Surrogate-model predictions

Calculations on cubic niobium carbide (100)/marcasite-type nickel diantimonide (010) with ML-r2SCAN+rVV10 yield a work of separation of 1 J/m². Calculations on orthorhombic Ge2ON2(010)/trigonal beryllium fluoride (10-10) with ML-r2SCAN+rVV10 yield a work of separation of 1.91 J/m². Calculations on C15 ScNi2(110)/cubic sodium selenide (110) with ML-r2SCAN+rVV10 (remark: this method failed a lab check: work of separation) yield a work of separation of 1.36 J/m². Calculations on a film of lead(001) on dinickel silicide (101) (Co2Si type) with ML-r2SCAN+rVV10 (remark: this method has passed no lab check, and failed one on pairs that react) yield a work of separation of 1.75 J/m².